{"compound": "NaRb2CrF6", "space_group": "Fm-3m", "method": "ML-r²SCAN+U", "vibrational free energy (200 K) [meV/atom]": 25.6}
{"compound": "LiGdMgMoO6", "space_group": "P21, #4", "method": "ML-r²SCAN", "vibrational free energy (200 K) [meV/atom]": 59.5}